Estimated by a model fitted to DFT

ML-predicted r²SCAN+rVV10 predicts that CuAu(101) (P4/mmm) grown on ZnSe2(100) (Pa-3) (remark: this method failed a lab check: work of separation) has a W_sep of 1.08 J m⁻². ML-predicted r²SCAN+rVV10 predicts that the CaSnO3(001)–Na(110) interface (remark: this method failed a lab check: a work of adhesion's change between two substrates) has a W_sep of 1.33 J m⁻². ML-predicted r²SCAN+rVV10 gives YbSi2(10-11) (P6/mmm) grown on Co2FeAl(110) (Fm-3m) a W_sep of 3.14 J m⁻². ML-predicted r²SCAN+rVV10 gives BN(0001) (P63/mmc) grown on BeF2(01-11) (P3121) a W_sep of 0.28 J m⁻². ML-predicted r²SCAN+rVV10 predicts that the Sc2Si2O7(110)–Zn(0001) interface (remark: this method failed a lab check: a work of adhesion's change between two substrates) has a W_sep of 0.42 J m⁻². ML-predicted r²SCAN+rVV10 predicts that Rh(111) (Fm-3m) grown on KNO3(11-20) (R3m) (remark: this method failed a lab check: work of separation) has a W_sep of 0.69 J m⁻². ML-predicted r²SCAN+rVV10 gives NbN(10-11) (P-6m2) grown on Ir4Si5(100) (P21/m) a W_sep of 3.18 J m⁻². ML-predicted r²SCAN+rVV10 gives Imm2 Cu2SnTe3(010) on C2/m TiO(20-1) a W_sep of 1.57 J m⁻². ML-predicted r²SCAN+rVV10 gives C(0001) (P63/mmc) grown on Cu(100) (Fm-3m) a W_sep of 0.49 J m⁻². ML-predicted r²SCAN+rVV10 gives Nb6C5(11-1) (C2/m) grown on Ti2AlC(0001) (P63/mmc) a W_sep of 4.05 J m⁻². ML-predicted r²SCAN+rVV10 gives MnPd(110) (P4/mmm) grown on NbSi2(0001) (P6222) a W_sep of 3.44 J m⁻². ML-predicted r²SCAN+rVV10 predicts that NiTe2(0001) (P-3m1) grown on CuGaSe2(101) (I-42d) (remark: this method failed a lab check: work of separation) has a W_sep of 0.41 J m⁻². ML-predicted r²SCAN+rVV10 predicts that Pbam Y4C5(010) on P-3m1 TiSe2(0001) has a W_sep of 1.56 J m⁻². ML-predicted r²SCAN+rVV10 gives YbSi2(11-20) (P6/mmm) grown on InP(111)B (F-43m) (remark: this method failed a lab check: work of separation) a W_sep of 1.42 J m⁻². ML-predicted r²SCAN+rVV10 predicts that Im-3m Mo(111) on Pbcn V2C(010) has a W_sep of 5.18 J m⁻². ML-predicted r²SCAN+rVV10 predicts that LaSe(100) (Fm-3m) grown on RuTe2(100) (Pa-3) (remark: this method failed a lab check: work of separation) has a W_sep of 1.25 J m⁻².